Estimates, from a fitted model

Columns: ML-estimated Debye temperature θ_D [K]; ML-estimated coefficient of thermal conductivity [W/(cm K)]; ML-estimated rigidity modulus [gigapascals]; ML-estimated enthalpy of formation [eV per atom]; ML-estimated modulus of compression [GPa]
CaAu$_{0.4}$Cu$_{0.6}$As (P6$_{3}$/mmc, no. 194), 270 0.021 38.0 -0.8 64
CdFeSi, 342 0.10 53 -0.08 100
BaGa$_{3}$, 261 0.11 28.5 -0.43 44
Eu$_{0.96}$Os$_{4}$Sb$_{11.343}$Al$_{0.597}$, 259 0.020 55 -0.24 110
RuO, 446 0.37 81 -0.73 250
W$_{0.95}$Mo$_{0.05}$B$_{4.2}$ (P6$_{3}$/mmc, no. 194), 791 0.61 239 -0.26 280
GdOs$_{2}$Ag$_{20}$, 208 0.27 33.7 0.10 110
IrH$_{8}$N$_{6}$O$_{4}$, 275 0.020 9.6 -0.31 19
Ti$_{2}$Fe$_{0.8}$Tl$_{0.2}$C, 491 0.11 88 -0.61 170
Ru$_{7}$Ta$_{3}$, 351 0.18 107 -0.23 290
LiIn$_{0.95}$Al$_{0.05}$Se$_{2}$, 225 0.034 15.0 -1.0 36
NGe$_{2}$Rh, 382 0.14 76 -0.23 160
CaCeOs4, 219 0.09 55 -0.17 190
RbFe$_{2}$Hg$_{2}$, 144 0.071 14.8 0.06 38
Rb$_{6}$Eu$_{3}$MoF$_{18}$, 225 0.013 14.3 -3.4 30
CrAs$_{2}$, 431 0.064 83 -0.22 120
Cu$_{0.04}$Ag$_{0.01}$ZrTe$_{3}$, 184 0.064 19.3 -0.8 40
Sn$_{0.4}$In$_{0.6}$, 135 0.29 11.0 -0.03 42
Nd$_{2}$Al$_{19}$Ni$_{6}$ (C2/m, no. 12), 525 0.30 73 -0.49 100
KNb$_{4}$O$_{8}$ (I4/m, no. 87), 494 0.035 79 -2.7 160
GdNiB, 326 0.14 52 -0.46 110
ScSr$_{8}$AlP$_{4}$O$_{5}$, 350 0.015 40.9 -2.3 71
NiPd$_{2}$Te$_{2}$, 213 0.15 30.3 -0.33 100
Hf$_{5}$SiB$_{2}$, 357 0.16 106 -0.71 160